Output of a DFT surrogate (not calculations).

Y3AuC2 in P63/mmc was studied in ML-HSE06, where its estimated band gap equals 0.0 eV.
Within ML-r²SCAN, the (112) surface of AuNa3O6 in P-4m2 is found to have a surface energy σ of 0.5 J/m^2.
N on the O site in Sr3As6O6N8 in P-3 was studied in ML-r²SCAN with HSE06 band edges (remark: further charges may be stable), where its (0/-1) thermodynamic transition level above the valence band edge equals 1.5 eV.
Within ML-r²SCAN on a learned potential's paths, B vacancy (V_B) diffusion in Ta2B7 in Pbam (path: the easiest) is found to have a migration energy of 1.1 eV.
Within ML-r²SCAN, MnW on amorphous HfO2 (remark: a learned potential made the glass; this method failed a lab check) is found to have an effective gate work function φm,eff of 4.0 eV.
Within ML-r²SCAN+rVV10, C4H16N2O8S2Zn in C2/m is found to have an effective mass of a hole (m*h) of 10 mₑ.
Within ML-r²SCAN, NbAl3 on ZnO(000-1) is found to have an interfacial energy of -3.3 J/m^2.
Within ML-r²SCAN+rVV10, the beryllium(0001)/yttrium orthovanadate (100) interface (remark: this method failed a lab check) is found to have an ideal work of separation of 0.8 J/m^2.
Within ML-r²SCAN, La2Cu4Ga3Ge(112) in P-4m2 is found to have a work function of 3.7 eV.
a-Ta0.54Al0.46OxNy (N/(N+O) = 0.34) was studied in ML-HSE06 (remark: a learned potential made the glass), where its estimated electronic band gap taking tail states into account equals 3.4 eV.
Within ML-r²SCAN+rVV10 with HSE06 band edges, Ge on S's site in GeS2 in P21/c (remark: further charges may be stable) is found to have a (0/-1) thermodynamic transition level above the valence band edge of 2.4 eV.
Within ML-HSE06, interstitial Li in BN in P63mc (remark: further charges may be stable) is found to have a (+1/0) thermodynamic transition level above the valence band edge of 6.6 eV.
the SnSe homobilayer was studied in ML-r²SCAN+rVV10 (remark: this method failed a lab check), where its W_sep equals 0.49 J/m^2.
palladium diselenide monolayer/Ta2Se was studied in ML-r²SCAN+rVV10, where its unrelaxed work of separation W_sep equals 0.4 J/m^2.
Within an ML model of a dielectric-dependent hybrid+SOC, a lanthanum aluminate/lead metastannate heterostructure, coherently strained to (001)-oriented SrTiO3 (remark: this method failed a lab check) is found to have a hole barrier from LaAlO3 into PbSnO3 of -0.6 eV.
Within ML-RPBE, the (110) surface of V2CrH6 in Immm is found to have a H adsorption energy (RPBE) of 0.0 eV.
TbVGe in P4/nmm was studied in ML-r²SCAN (remark: 4f levels left out), where its estimated band gap equals 0.0 eV.
Within ML-DD-RSH-CAM, an Al-on-Be substitution in LiBeN in P21/c (remark: further charges may be stable) is found to have a (0/-1) thermodynamic transition level above the valence band edge of 4.0 eV.
Within ML-r²SCAN+rVV10 with HSE06 band edges, monolayer HfS2 on Cu(111) (remark: this method failed a lab check) is found to have an n-type Schottky barrier of 0.3 eV.
Within ML-r²SCAN+rVV10, ordered Cs0.75Rb0.25Br in Pm-3m is found to have an effective mass of a hole (m*h) of 2.0 mₑ.
The (101) surface of NaGa2AgSn4P8 in P21 was studied in ML-r²SCAN+rVV10, where its surface energy σ equals 0.8 J/m^2.
Within ML-r²SCAN, ThAuC2(101) in Pnma is found to have a work function of 3.1 eV.
an Al0.875Ga0.125As0.8125Sb0.1875/Al0.8125Ga0.1875As heterostructure, coherently strained to (001)-oriented GaAs was studied in ML-HSE06+SOC (remark: this method failed a lab check), where its electron barrier from Al0.875Ga0.125As0.8125Sb0.1875 into Al0.8125Ga0.1875As equals 0.1 eV.
F on O's site in Y4GeO8 in Pnma (in the growth that favours it most) was studied in ML-r²SCAN with HSE06 band edges (remark: further charges may be stable), where its midgap formation energy equals 0.3 eV.